Formula; Space group; Method; Bulk over shear modulus
tetragonal Mg2Rh5Cr; I4/mmm; ML-DFT (r2SCAN); 1.86
tetragonal Ru2TiTaY; I-4m2; ML-DFT (r2SCAN); 4.80
hexagonal YCaF4Ge2; P-6m2; ML-DFT (r2SCAN); 2.21
Ni3Hf4; Ia-3d; ML-DFT (r2SCAN); 3.16
ThSc7Zn3C6N11; Pm; ML-DFT (r2SCAN); 2.11
monoclinic Rb2CrN3O5Cl3; P21/m; ML-DFT (r2SCAN); 2.15
tetragonal Sn2CoFeO7; P4/m; ML-DFT (r2SCAN); 2.40
orthorhombic Os7WHo3; Cmcm; ML-DFT (r2SCAN); 3.24
tetragonal Ti16ZnCo8Sb16Pt7; I-42d; ML-DFT (r2SCAN); 2.11
tetragonal Tl2SiTe5; I4/mcm; ML-r²SCAN+rVV10; 1.95
Nb2CP; P63/mmc; ML-DFT (r2SCAN); 1.57
monoclinic Pa3GaO9; Cc; ML-DFT (r2SCAN); 2.53